Values estimated by a neural network for materials that may not exist (not calculations).

PtSn/Si(110) contact
functional: ML-r2SCAN with HSE06 band edges
remark: this method failed a lab check
Ec − EF at the interface: 0.69 eV

NiGe/6H-SiC(0001) contact
functional: ML-r2SCAN with HSE06 band edges
remark: this method failed a lab check
Ec − EF at the interface: 1.21 eV

NbO/O-terminated diamond(100) contact
functional: ML-r2SCAN with HSE06 band edges
remark: this method failed a lab check
Ec − EF at the interface: 3.26 eV

NiB/BeTe(001) contact
functional: ML-r2SCAN with HSE06 band edges
remark: this method failed a lab check
Ec − EF at the interface: 1.72 eV

Ti5Ge3/α-Ga2O3(0001) contact
functional: ML-r2SCAN with HSE06 band edges
remark: this method failed a lab check
Ec − EF at the interface: 0.09 eV

PdZn/3C-SiC(110) contact
functional: ML-r2SCAN with HSE06 band edges
remark: this method failed a lab check
Ec − EF at the interface: 0.72 eV

PtTe2/AlGaN2(0001) contact
functional: ML-r2SCAN with HSE06 band edges
remark: this method failed a lab check
Ec − EF at the interface: 0.95 eV

CaGe/3C-SiC(110) contact
functional: ML-r2SCAN with HSE06 band edges
remark: this method failed a lab check
Ec − EF at the interface: 0.60 eV